Estimates from a network trained on simulations (not calculations):

Zr3SrO4F6 (#225), at 300 K; ML-r2SCAN meta-GGA; tunnelling percent of conductivity 17.6
Zn3CrN4 (Pmn21), at 300 K; ML-r2SCAN meta-GGA; tunnelling percent of conductivity 0.6
LiGaGe2O6 (#122), at 300 K; ML-r2SCAN meta-GGA; tunnelling percent of conductivity 10.7
Cu5Si2GeO11 (#43), at 300 K; ML-r²SCAN+U; tunnelling percent of conductivity 25.9
WRb2Br5Cl (#42), at 300 K; ML-r²SCAN+U+rVV10; tunnelling percent of conductivity 23.7
LuCa3Sb3 (#9), at 300 K; ML-r²SCAN+rVV10; tunnelling percent of conductivity 10.6
AlScSr2S5 (#36), at 300 K; ML-r2SCAN meta-GGA; tunnelling percent of conductivity 7.4
Ti2TaO4 (R-3c), at 300 K; ML-r²SCAN+U; tunnelling percent of conductivity 1.6
FeGa2PuO8 (Cmmm), at 300 K; ML-r²SCAN+U; tunnelling percent of conductivity 6.6
MnCuKCl5 (#15), at 300 K; ML-r²SCAN+U+rVV10; tunnelling percent of conductivity 32.0
InGdO3 (#194), at 300 K; ML-r²SCAN+U; tunnelling percent of conductivity 2.9
CuGdO2 (#166), at 300 K; ML-r²SCAN+rVV10; tunnelling percent of conductivity 0.9